Rough figures, taken from calculations and perturbed at random.

In approximate hybrid DFT (HSE06), the Eb (positive = bound) for neutral defects associated with the Sr_{Hf}–In_{Hf} complex in monoclinic HfO2 (remark: the host may rearrange around In_Hf–Sr_Hf(0); the host may rearrange around Sr_Hf(0)) is about 0.2 eV.
Approximate hybrid DFT (HSE06) predicts the Eb (positive = bound) for neutral defects for the C_{As}–As_{Ga} complex in zinc-blende AsGa to be about 1.0 eV.
Turning to the H_{i}–H_{i} complex in wurtzite AlN, the approximate hybrid DFT (HSE06) Eb (positive = bound) for neutral defects amounts to 3.20 eV.
Our approximate hybrid DFT (HSE06) estimate of the Eb (positive = bound) for neutral defects for the S_{O}–Lu_{Hf} complex in monoclinic HfO2 (P21/c, monoclinic) (remark: a level of Lu_Hf–S_O may be missing) is about 1.45 eV.
Approximate hybrid DFT (HSE06) puts the Eb (positive = bound) for neutral defects for the O_{C}–Be_{Si} complex in 4H-CSi at about 6.7 eV.
Approximate hybrid DFT (HSE06) | the La_{Zr}–Ga_{Zr} complex in monoclinic O2Zr (P21/c, monoclinic) (remark: the host may rearrange around Ga_Zr–La_Zr(0)) | Eb (positive = bound) for neutral defects | about 2.4 eV
Note on the H_{i}–F_{O} complex in cubic O3Y2 (Ia-3, cubic): Eb (positive = bound) for neutral defects with approximate hybrid DFT (HSE06) is about 3.67 eV.
In approximate hybrid DFT (HSE06), the Eb (positive = bound) for neutral defects associated with the S_{C}–Mg_{C} complex in diamond (C) is 7.40 eV.
The entry for Zr on Ga's site next to a vacancy of Ga in beta-Ga2O3 (C2/m) (remark: Zr_Ga–v_Ga can rearrange into a lower defect; v_Ga can rearrange into a lower defect) records the approximate hybrid DFT (HSE06) Eb (positive = bound) for neutral defects as about 3.34 eV.
Going by approximate hybrid DFT (HSE06), the Eb (positive = bound) for neutral defects for the Hf_{Si}–B_{Si} complex in alpha-quartz O2Si should be 0.2 eV.
Approximate hybrid DFT (HSE06) puts the Eb (positive = bound) for neutral defects for the Nb_{Mo}–N_{S} complex in 2H-MoS2 (P63/mmc, hexagonal) at about 0.21 eV.
Density functional theory with approximate hybrid DFT (HSE06) puts the Eb (positive = bound) for neutral defects for B on Si's site next to B on Si's site in HfSiO4 (I41/amd) (remark: the host may rearrange around B_Si–B_Si(0)) at about 0.89 eV.
The table lists the approximate hybrid DFT (HSE06) Eb (positive = bound) for neutral defects for the O_{N}–Li_{Al} complex in 2H-AlN as 5.76 eV.
Estimated Eb (positive = bound) for neutral defects for the Sn_{Ga}–Si_{Ga} complex in GaInO4Zn (P2/m, monoclinic, long-range-ordered alloy) (approximate hybrid DFT (HSE06)): about -0.22 eV.
